Estimates, from a fitted model

For each compound: ML-estimated band-gap energy [eV]; ML-estimated bulk modulus [GPa]
Pd0.06Ga0.94Sb, 0.69 57
Gd4Ti3O12, 3.95 180
SbTe0.94Sn0.06I, 1.12 22
Sr2BNiO6, 1.40 100
Ga1.7Cu0.1S2.9, 2.66 46
Hg2.85Co0.15AsS4Cl, 2.25 33
Na3Sb0.96Ge0.04, 1.05 21
Ag1.8K0.2W2Cr3O23, 1.54 21